<!-- La0.98Li0.02As (Fm-3m) ML-estimated band-gap energy: 0.33 eV -->
<!-- BaBe2Sb2 ML-estimated phonon thermal conductivity: 5.2 W/(m K) -->
<!-- RhBr3 ML-estimated formation enthalpy: -0.61 eV/atom -->
<!-- Ho2Be2GeO7 [P-421m] ML-estimated volume per atom V₀: 10.8 Å³ -->